Output of a DFT surrogate for real and hypothetical materials (not first-principles results).

When GeSiSe3 (P-31m) is calculated with ML-r2SCAN meta-GGA, the ε2^inter(5 eV) is 11.